{"compound": "Ti2Pd3 on top of H-terminated diamond(001)", "method": "ML-r2SCAN with HSE06 band edges", "remark": "this method failed a lab check", "electron Schottky barrier [eV]": 4.73}